Al2 Cs1 H8 Na1 (R-3m)
functional: ML-HSE
predicted electronic band gap: 5.69 eV

SrYCl5 (C2/c)
functional: ML-evGW0
predicted electronic band gap: 7.64 eV